Estimates, from a fitted model

# ML-estimated volume per atom V₀ [Å³]
ErMg2SbO6: 11.47
Ti2H9I3N3S2F6: 15.20
IrNa2Se3: 21.4
SrSm2Ni2O6: 12.67
La2Sr4O7: 17.34
tetragonal K5Hg2I4Br5 [I4/mcm, no. 140]: 37.8
Tm3Mn2Ga4: 19.16
Al10H22Cl4Te2Sn [C2/c]: 15.68
K6Ba2MoC4O16: 15.72
ZnH7C2NCl2O2: 11.10
EuY2O4: 14.83
Na2Ni3P4O12F4: 11.70
RbHfNO3F4: 15.24
LiHf2VF11: 13.63
Na2Se7O22: 14.26
CoSbRh: 15.09